Estimates from a network trained on simulations for materials that may not exist.

When SiO2 (100) (P41212) covered by orthorhombic YSi (111) is calculated with ML-r2SCAN+rVV10 with HSE06 band edges (remark: this method failed a lab check), the electron injection barrier is 2.71 eV.
We ran ML-r2SCAN+rVV10 with HSE06 band edges on zircon-type HfSiO4 (101) covered by cubic HoTl (100) (remark: this method failed a lab check; 4f levels left out) and found that its electron injection barrier is 1.80 eV.
When cubic C (100) covered by tetragonal CoPt (001) is calculated with ML-r2SCAN+rVV10 with HSE06 band edges (remark: this method failed a lab check), the electron injection barrier is 4.35 eV.
When orthorhombic SrCaGe (100) covered by rhombohedral Ti5Al2C3 (0001) is calculated with ML-r2SCAN+rVV10 with HSE06 band edges (remark: this method failed a lab check), the electron injection barrier is 0.23 eV.
We ran ML-r2SCAN+rVV10 with HSE06 band edges on cubic ZnS (111)A covered by cubic MgAg (110) (remark: this method failed a lab check) and found that its electron injection barrier is 1.39 eV.
We ran ML-r2SCAN+rVV10 with HSE06 band edges on 4H-CdBr2 (0001) [4H polytype] covered by hexagonal Re (0001) (remark: this method failed a lab check) and found that its electron injection barrier is 0.15 eV.
We ran ML-r2SCAN+rVV10 with HSE06 band edges on L-Mg2NF (001) covered by cubic Laves phase NdPt2 (100) (remark: this method failed a lab check; 4f levels left out) and found that its electron injection barrier is 1.45 eV.
We ran ML-r2SCAN+rVV10 with HSE06 band edges on cubic BeS (110) covered by bcc V (100) (remark: this method failed a lab check) and found that its electron injection barrier is 1.23 eV.
We ran ML-r2SCAN+rVV10 with HSE06 band edges on cubic Sc2O3 (100) covered by orthorhombic Nb2C (201), lattice match 3 (remark: this method failed a lab check) and found that its electron injection barrier is 1.28 eV.
We ran ML-r2SCAN+rVV10 with HSE06 band edges on P4/mmm FeNi(101) on Fm-3m MgO(100) (remark: this method failed a lab check) and found that its electron injection barrier is 3.23 eV.
When I41md NbAs(001) on Fm-3m CdF2(111), fit 3 is calculated with ML-r2SCAN+rVV10 with HSE06 band edges (remark: this method failed a lab check), the electron injection barrier is 0.22 eV.
When tetragonal AgIn5Se8 (001) covered by cubic ZrMo2 (110) is calculated with ML-r2SCAN+rVV10 with HSE06 band edges (remark: this method failed a lab check), the electron injection barrier is 0.71 eV.
We ran ML-r2SCAN+rVV10 with HSE06 band edges on Fm-3m NiSi2(111) on R-3c GaF3(01-12) (remark: this method failed a lab check) and found that its electron injection barrier is 1.25 eV.
When tetragonal CdAs2 (100) covered by cubic HfN (100) is calculated with ML-r2SCAN+rVV10 with HSE06 band edges (remark: this method failed a lab check), the electron injection barrier is 0.15 eV.
When cubic PbSe (100) covered by C15 NdMg2 (110) is calculated with ML-r2SCAN+rVV10 with HSE06 band edges (remark: this method failed a lab check; 4f levels left out), the electron injection barrier is -0.13 eV.
When monoclinic AlGa3N4 (010) [wurtzite (11-20)] covered by cubic LaS (100) is calculated with ML-r2SCAN+rVV10 with HSE06 band edges (remark: this method failed a lab check), the electron injection barrier is 1.01 eV.
When tetragonal GeO2 (110) covered by NaCl-type NdS (100), lattice match 3 is calculated with ML-r2SCAN+rVV10 with HSE06 band edges (remark: this method failed a lab check; 4f levels left out), the electron injection barrier is 0.11 eV.
We ran ML-r2SCAN+rVV10 with HSE06 band edges on rhombohedral BiFeO3 (11-20) covered by tetragonal Hf2Ge (211) (remark: this method failed a lab check) and found that its electron injection barrier is 0.96 eV.
When tetragonal ScVO4 (110) covered by cubic VN (100) is calculated with ML-r2SCAN+rVV10 with HSE06 band edges (remark: this method failed a lab check), the electron injection barrier is 0.31 eV.
We ran ML-r2SCAN+rVV10 with HSE06 band edges on tetragonal LaCuOSe (102) covered by cubic TiW (100) [bcc (100)] (remark: this method failed a lab check) and found that its electron injection barrier is 1.10 eV.
When cubic MgSe (100) covered by monoclinic CuAl (11-2) is calculated with ML-r2SCAN+rVV10 with HSE06 band edges (remark: this method failed a lab check), the electron injection barrier is 0.64 eV.
We ran ML-r2SCAN+rVV10 with HSE06 band edges on orthorhombic SrCaSi (100) covered by tetragonal Ni3P (110) (remark: this method failed a lab check) and found that its electron injection barrier is 0.50 eV.
When tetragonal ScPO4 (100) covered by face-centered cubic Ag (111) is calculated with ML-r2SCAN+rVV10 with HSE06 band edges (remark: this method failed a lab check), the electron injection barrier is 1.99 eV.
We ran ML-r2SCAN+rVV10 with HSE06 band edges on I41/amd YSi2(001) on F-43m ZnS(110), fit 2 (remark: this method failed a lab check) and found that its electron injection barrier is 1.51 eV.